ML-G0W0 with spin-orbit coupling predicts that monoclinic Mg₂Si₂Sb₃P in C2 has a predicted E_g of 1.52 eV.
ML-r2SCAN predicts that rhombohedral Sr₃Ca₄Cu₂Ge₃S₁₂ in R3̄m (at 300 K) has a lattice thermal conductivity κ_pure of isotopically pure material of 1.11 W/(m·K).
an ML model of the study of a defect (r2SCAN, against HSE06's band edges) gives interstitial H in Bi4Si3O12 in I-43d (remark: further charges may be stable) a ΔH_f of the defect at E_F = E_VBM + E_g/2 in its most favorable growth limit of 1.06 eV.
ML-HSE06 gives an Al antisite on the Ba site in monoclinic Ba₄Al₂Si₂O₁₁ in C2 (remark: further charges may be stable) a (+1/0) charge transition level above the VBM of 4.38 eV.
ML-HSE06 predicts that BaCa3Ge4O12 in Pm has a predicted E_g of 3.45 eV.
ML-r2SCAN+rVV10 predicts that monoclinic NiTeSe₄ in C2/m has a bulk modulus K of 39.0 GPa.
ML-r2SCAN+rVV10 gives PtTe₂ monolayer in contact with graphite a work per unit area to rigidly separate the interface of 0.28 J/m2.
ML-r2SCAN+rVV10 gives Se and La on each other's sites in La3Ga2Se7 in P3 (charge: 0) an antisite pair formation energy (nearby sites) of 4.41 eV.
ML-r2SCAN+rVV10 gives tetragonal CaFeN₂ in I4̄2d a bulk modulus K of 117 GPa.
ML-r2SCAN gives hexagonal MnS in P6₃mc an ε_∞ of 5.26.
ML-r2SCAN gives YAg on AlSb(110) a specific interface energy γ_i of -0.59 J/m2.
ML-r2SCAN predicts that orthorhombic Sc₃Sb₂Te (110) in Cmcm has a surface formation energy of 0.80 J/m2.
ML-r2SCAN+rVV10 gives a-Sn₀.₇₄In₀.₁₄Zn₀.₁₂O₁.₈₁ (remark: a learned potential made the glass) an energy of formation of -1.73 eV atom⁻¹.
ML-r2SCAN predicts that orthorhombic Li₂Ge₂S₅ (010) in Pmm2 has an ionization energy of 5.82 eV.
ML-r2SCAN predicts that an InBi contact to AlGaAs₂(001) has a specific interface energy γ_i of 0.54 J/m2.
ML-r2SCAN gives trigonal MnCr₂VGe₆ (101̄0) in P3̄1m a vacuum work function of 4.37 eV.
ML-r2SCAN gives a TaV₂ contact to Si(111), with segregated Pd a specific interface energy γ_i of -0.19 J/m2.
ML-HSE06+D3 gives rhombohedral AsTcBr in R3m an ε_∞ of 11.0.
ML-r2SCAN+rVV10 gives a-In₂O₃-GeO₂ (37.4 mol% GeO₂, balance In₂O₃) (remark: a learned potential made the glass) a modulus of elasticity in tension of 101 GPa.
ML-r2SCAN+rVV10 predicts that phosphorene monolayer in contact with graphite has a work per unit area to rigidly separate the interface of 0.34 J/m2.
an ML model of a learned potential gives a-Si₀.₈₄Mg₀.₀₉Sc₀.₀₇O₁.₃₄N₀.₃₆ a specific mass of 2.55 g/cm3.
ML-r2SCAN predicts that a dilute Sn impurity in Ag has a solution energy relative to the elemental solute of 0.04 eV.
ML-HSE06 gives Mg2Be7Si2SnO15 in I-4 (remark: without LO-TO splitting) a highest-frequency Γ mode without LO–TO splitting of 1015 1/cm.
ML-r2SCAN gives tetragonal Th₂Pd₂In in P4/mbm a bulk modulus K of 105 GPa.